Estimates from a network trained on simulations for real and hypothetical materials

Within an ML model of a dielectric-dependent hybrid with spin–orbit coupling, the SrZrxSn1−xO3 (x = 0.5)/BaZrO3 heterojunction, coherently strained to (001)-oriented PbSn0.5Ti0.5O3 (remark: this method failed a lab check) is found to have a valence band step from BaZrO3 to SrZr0.5Sn0.5O3 of -0.28 eV.

Within ML-r2SCAN+U, HfScNbNi3O9 in P-1 is found to have an enthalpy of formation of -2.59 eV per atom.

Within ML-r²SCAN, HfPt on amorphous HfO2 with 2 O/nm² between them (remark: a learned potential made the glass) is found to have an unrelaxed W_ad of 4.03 J/m2.

the Pd5B2/BeTe (001) interface was studied in ML-r2SCAN with HSE06 band edges (remark: this method failed a lab check), where its electron Schottky barrier equals 1.84 eV.

Within ML-r²SCAN, the (10-1) face of CrCoP in P21/m is found to have an energy of oxygen adsorption with the regularized-restored SCAN (r²SCAN) functional of -0.66 eV.

The (0001) face of Th3Ir13B2 in P6/mmm was studied in ML-RPBE, where its E_ads of OH (RPBE) equals -0.48 eV.

An Ir-on-Al substitution in ordered In0.25Al0.75As in P-43m was studied in an ML model of the study of a defect (r2SCAN, against HSE06's band edges, with one trapped carrier's self-interaction removed) (remark: further charges may be stable), where its defect formation energy at mid-gap under the most favorable growth conditions equals 2.73 eV.

Ga6Zn2O in Fm-3m was studied in ML-PBEsol, where its enthalpy of formation equals -0.20 eV per atom.

The (11-1) face of NaInTh2O6 in C2/c was studied in ML-r²SCAN, where its ionization potential equals 5.46 eV.

crystalline Zr3TaN4/a-HfO2, with 4.5 O/nm² at the interface was studied in ML-r²SCAN (remark: a learned potential made the glass), where its unrelaxed W_ad equals 5.01 J/m2.

Sc2Ni4LuSi3 in P-4m2 was studied in ML-r²SCAN, where its plasma energy equals 3.60 eV.

Se migration by the vacancy mechanism in RbCuSe4 in P212121 (charge: 2, path: the easiest) was studied in ML-r2SCAN+rVV10 on a learned potential's paths, where its activation energy for migration equals 0.70 eV.

CaBeP2S6 in P-31c was studied in ML-HSE06+D3, where its estimated E_gap equals 3.80 eV.

Mo(110) on KBr(110) (rock salt structure) was studied in ML-r2SCAN+rVV10 (remark: this method failed a lab check), where its work of separation (WoS) equals 0.58 J/m2.

amorphous AlBLiOx (Al:B:Li = 55:23:22) was studied in ML-r2SCAN+rVV10 (remark: a learned potential made the glass), where its volumetric mass density equals 2.61 g/cc.

A Se vacancy defect in SrLaAgSe2S in Cmcm was studied in ML-r2SCAN+rVV10 with HSE06 band edges (remark: further charges may be stable), where its transition level ε(1+/0) measured from the VBM equals 1.40 eV.

the In0.5625Al0.1875Ga0.25As/InAs heterojunction, coherently strained to (001)-oriented InP was studied in ML-HSE06 with spin–orbit coupling (remark: this method failed a lab check), where its valence band step from InAs to In0.5625Al0.1875Ga0.25As equals -0.24 eV.

Li on Zn's site in Zn2SnSiN4 in Pmn21 was studied in ML-DD-RSH-CAM (remark: further charges may be stable), where its acceptor ionization energy (0/1-) equals 0.80 eV.

Within ML-r2SCAN with HSE06's shift, amorphous Ge33Se41Te26 (remark: a learned potential made the glass; this method failed a lab check) is found to have an estimated E_Tauc of 0.95 eV.

Zn3Fe2SiS8 in P-4 was studied in ML-r²SCAN, where its static k value equals 9.9.

Within ML-HSE06, a F-on-S substitution in La4MnOS6 in P63mc (remark: further charges may be stable) is found to have an acceptor ionization energy (0/1-) of 2.94 eV.

Fm-3m SrSe (100) with a Pnma ZrPtGe (100) overlayer was studied in ML-r2SCAN+rVV10 with HSE06 band edges (remark: this method failed a lab check), where its electron Schottky barrier equals 0.30 eV.

Within ML-r2SCAN+rVV10 with HSE06 band edges, the As (0001)–monolayer WS2 interface (remark: this method failed a lab check) is found to have an electron Schottky barrier of 0.55 eV.

Within ML-PBEsol, LaIrPF in P4/nmm is found to have an estimated E_gap of 0.00 eV.